Surrogate-model predictions

ML-r2SCAN+rVV10 run on hexagonal niobium nitride (10-10)/PdCoO2(01-12) finished: ideal work of separation = 2.62 J/m2
ML-r2SCAN+rVV10 run on cubic tantalum nitride (100)/Si3Ge(110) [diamond structure (100)] (remark: this method failed a lab check: work of separation) finished: ideal work of separation = 1.92 J/m2